Estimates from a network trained on simulations for known or invented materials

ML-SCAN run on Ca2NH (R-3m) finished: estimated electronic band gap = 2.33 eV
ML-r2SCAN+rVV10 run on BaSe3 (barium selenide) (P-421m), (100) face finished: VBM depth below vacuum = 5.42 eV
ML-HSE06 run on amorphous Si15Sb5Se80 (remark: a learned potential made the glass) finished: estimated band gap excluding tail states = 2.29 eV
ML-r2SCAN on a learned potential's paths run on Yb-Pd-In compound YbPd2In3 (P6/mmm), vacancy-mediated indium self-diffusion, path: the easiest finished: activation energy for migration = 0.56 eV
ML-r²SCAN run on PtZn7Sc4 (P-3m1) finished: bulk modulus = 99 GPa
ML-r2SCAN+rVV10 run on Td-MoTe2/1L SnSe2 finished: work of separation without relaxation = 0.26 J m⁻²
ML-r²SCAN run on TlCaB5O10 (P21/c), temperature: 300 finished: isotope-pure κph at room temperature, averaged over directions (BTE, r2SCAN) = 2.72 W/m·K
ML-r²SCAN run on Mn-Ga-Ti compound Mn2GaTi (Pmmm) finished: formation enthalpy = -0.30 eV/atom
ML-HSE06 run on MgZn7Se8 (magnesium zinc selenide) (F-43m), selenium on the zinc site (SeZn) (remark: further charges may be stable) finished: (+/0) CTL above the VBM = 0.63 eV
ML-r²SCAN run on AcLa7C12N24 (Pmmn) (remark: without LO-TO splitting) finished: highest optical phonon frequency at Γ = 2323 cm-1
ML-r2SCAN+rVV10 run on AcPO4 (Cmc21) finished: shear modulus G = 42.7 GPa
ML-r²SCAN run on film of Sr on GaSb(001) finished: interfacial energy per unit area (γ_int) = -3.02 J m⁻²